| compound | symmetry | system | theory | remark | result |
|---|---|---|---|---|---|
| CsRbSb₂Se₄ | P6₃/mmc | - | ML-r2SCAN | - | shear modulus 12.6 GPa |
| Ba₄Sc₆O₁₃ | P2₁ | - | ML-r2SCAN | - | estimated band gap 3.65 eV |
| Ca₂RuIn | Immm | (100)-oriented surface | ML-RPBE | - | adsorption energy of H by RPBE -0.64 eV |
| YTa3Ti6Zn3GaC4 | P4/mmm | - | ML-r2SCAN | - | bulk modulus 159 GPa |
| Tl₂In₂CoNi | Fm3̄m | neutral Co vacancy, Co-rich | ML-r2SCAN | - | formation energy -0.22 eV |
| cubic Ir (111) covered by cubic LiCl (100) | - | - | ML-r2SCAN+rVV10 | this method failed a lab check | work of separation 0.66 J/m² |
| Mn₂CrTe₆ | P2₁/m | (100)-oriented surface | ML-r2SCAN | - | adsorption energy of H by r2SCAN 0.40 eV |
| Sr₃Sc₂O₇ | I4/mmm | - | ML-r2SCAN | - | formation energy -3.07 eV per atom |
| Ba₃Ca₂LaCuPd | Pmmm | - | ML-r2SCAN | - | plasma frequency 2.02 eV |
| Fe₆In₇GaO₂₁ | P2₁/m | - | ML-r2SCAN+U | - | formation energy -1.83 eV per atom |
| RbVTeO6 | P-31c | - | ML-HSE06 | - | estimated band gap 2.93 eV |
| KTaO₃/LaAlO₃ (substrate: LSAT(001)) | - | - | an ML model of a dielectric-dependent hybrid+SOC | this method failed a lab check | electron barrier from the first layer into the second 1.84 eV |
| Gd₆SeS₂O₆ | P3̄m1 | - | ML-r2SCAN | - | electronic permittivity by r2SCAN 5.34 |
| Hf7Ti7Sn2O32 | P-1 | - | ML-r2SCAN | without LO-TO splitting | highest zone-center phonon frequency 812 cm⁻¹ |
| potassium sulfite (K₂SO₃) | P3̄m1 | (011̄1)-oriented surface, from the bulk band edges | ML-r2SCAN | - | ionization potential 4.65 eV |
| PtZnSi | Fd3̄m | - | ML-r2SCAN | - | estimated band gap 0.00 eV |